Machine-learning estimates, not calculations

According to estimated HSE06, a nearest-neighbor O_C–Pd_C pair in diamond (carbon) (remark: shallow levels aren't counted) has a transition level above valence band (0/-1) of 3.11 eV.
At the ML-r²SCAN level, diffusion of interstitial Te in tetragonal strontium titanate in I4/mcm, no. 140 (2+ charge state) shows a migration barrier of 1.25 eV.
At the surrogate HSE06 level, Zr on Zn's site next to interstitial F in wurtzite ZnO in P63mc shows a binding energy (positive if they attract) (Zr_Zn(+2) + F_i(-1) → Zr_Zn–F_i(+1)) of 1.27 eV.
According to ML-HSE06, Fe on Ti's site next to Li on Ti's site in anatase TiO2 in I41/amd (remark: shallow levels aren't counted) has a transition level above valence band (-3/-4) of 1.81 eV.
According to ML-predicted HSE06, a nearest-neighbor V_S–C_i pair in sphalerite (zinc sulfide) has a binding energy (positive if they attract) (v_S(0) + C_i(0) → v_S–C_i(0)) of 2.2 eV.
At the ML-predicted HSE06 level, Cu on Sc's site next to interstitial H in cubic Sc2O3 in Ia-3 shows a binding energy (positive if they attract) (Cu_Sc(-2) + H_i(+1) → Cu_Sc–H_i(-1)) of 1.37 eV.
According to ML-estimated HSE06, a nearest-neighbor Ga_N–K_i pair in boron nitride in F-43m, no. 216 has a binding energy (positive if they attract) (Ga_N(-2) + K_i(+1) → Ga_N–K_i(-1)) of 2.12 eV.
At the ML-estimated HSE06 level, a nearest-neighbor Zr_Be–Li_i pair in wurtzite beryllium oxide shows a binding energy (positive if they attract) (Zr_Be(+1) + Li_i(+1) → Zr_Be–Li_i(+2)) of -0.42 eV.